Estimated by a model fitted to DFT

Task: estimate the estimated r2SCAN+rVV10 result for CoB(110) deposited on GaP(100) (remark: this method failed a lab check: work of separation).
Answer: work of separation 2.59 J m⁻²